Values estimated by a neural network for possibly hypothetical materials (not first-principles results).

With ML-r²SCAN+rVV10, we obtain for CaO3Sn2 [Pnma] a stiffness coefficient c33 of 62 GPa.

With ML-HSE06, we obtain for Cs2H3InO4 [Pnnm] a predicted SOC-corrected band gap of 4.7 eV.

With ML-r2SCAN, we obtain for Cl8HgRb2 [C2/m] a density of 3.2 g/cm³.

Calculations on MgO5Sr2Ti [Ima2] with ML-r²SCAN+U yield a density of 4.6 g/cm³.

Calculations on TlAgTc2O6 [C2/c] with ML-r2SCAN yield an average phonon frequency of 315 cm⁻¹.

With ML-r²SCAN+U, we obtain for CsF38Th7V8 [Pnma] a CB1–CB2 separation within the CBM spin channel of 0.0 eV.

Calculations on Al2MnPd5 [Pbam] with ML-r2SCAN yield a Js of 0.06 T.

With ML-r2SCAN, we obtain for YTi2Al2 [I4/mmm] a stiffness coefficient c33 of 146 GPa.

With ML-r2SCAN, we obtain for AsGe2Pd3Ti3 [P-62m] a Young's modulus (Y) of 169 GPa.

Calculations on Te on Tl's site in LiTlTe2 [I-42d] with ML-r²SCAN+rVV10 with HSE06 band edges (remark: further charges may be stable) yield a (+/0) thermodynamic transition level below the conduction band edge of 0.7 eV.

With ML-r²SCAN+U, we obtain for CuF4Mg [I4_1md] a vibrational Helmholtz energy A_vib at 200 K of 44 meV atom⁻¹.

Calculations on Co15Fe6Ni4Sn2Y3 [P-62m] with ML-r2SCAN yield an imaginary part of the interband dielectric function at 1.25 eV of 34.